Learned estimates of DFT results (not simulated directly):

[ML-r2SCAN] (001)-oriented GaSc3Mn surface (C2/c, no. 15): work function φ = 3.32 eV
[ML-r2SCAN] (001)-oriented YNd2Si2 surface (Pmmm, no. 47): work function φ = 2.79 eV
[ML-r2SCAN] (001)-oriented CuNaP surface (P4/nmm, no. 129): work function φ = 2.24 eV
[ML-r2SCAN] (110)-oriented Zn2Ti8N3 surface (I-43m, no. 217): work function φ = 3.49 eV
[ML-PBEsol] Ag4S3 (P63/m), (11-20) surface: work function φ = 5.53 eV
[ML-r2SCAN] (021)-oriented ZnNiHf surface (Cmcm, no. 63): work function φ = 3.73 eV
[ML-r2SCAN] (103)-oriented In5NiSc surface (P4/mmm, no. 123): work function φ = 4.17 eV
[ML-r2SCAN] Mg12Zn6Ga (R-3), (01-15) surface: work function φ = 3.83 eV
[ML-LDA] (10-1)-oriented Y6N5 surface (C2/m, no. 12): work function φ = 2.51 eV
[ML-r2SCAN+rVV10] CoSn7 (Fm-3m), (110) surface: work function φ = 4.23 eV
[ML-r2SCAN] (102)-oriented NiHfSi2 surface (P4/nmm, no. 129): work function φ = 4.42 eV
[ML-r2SCAN] (111)-oriented Au3Pt surface (Pm-3m, no. 221): work function φ = 5.36 eV
[ML-r2SCAN] (101)-oriented CaUSi2Ni4Ge2 surface (I4/mmm, no. 139): work function φ = 3.19 eV
[ML-PBEsol] (110)-oriented IrFe3 surface (Fm-3m, no. 225): work function φ = 5.06 eV
[ML-r2SCAN] (201)-oriented Ni4MnY2Ge3 surface (P-4m2, no. 115): work function φ = 3.90 eV
[ML-r2SCAN+rVV10] (100)-oriented GaLa3O surface (Pnma, no. 62): work function φ = 2.54 eV